Calculated results with some random noise added

One O atom in place of a host N atom next to one Mg atom in place of a host Si atom in β-Si3N4 was studied in approximate HSE06, where its 0/-1 thermodynamic level below the CBM equals 5.25 eV. Within approximate HSE06, Si occupying one Zr site and a single Ta atom replacing Zr side by side in monoclinic ZrO2 (P21/c) is found to have an energy of the +2/+1 transition below the conduction band bottom of 4.48 eV. Within approximate HSE06, C on N's site next to Li on Ga's site in wurtzite GaN (P63mc) (remark: C_N–Li_Ga(+5) can rearrange into a lower defect; C_N–Li_Ga(+5) may not be converged; C_N–Li_Ga(+3) can rearrange into a lower defect; C_N–Li_Ga can rearrange into a lower defect) is found to have a transition level below conduction band (+5/+3) of 3.07 eV. O replacing an As atom paired with a vacant Al site in zinc-blende AlAs (F-43m) was studied in approximate HSE06, where its -1/-2 thermodynamic level below the CBM equals 0.87 eV. Be at a site normally held by Si adjacent to one Be atom in place of a host Si atom in 4H-SiC was studied in approximate HSE06 (remark: Be_Si–Be_Si can rearrange into a lower defect), where its -1/-2 thermodynamic level below the CBM equals 2.02 eV.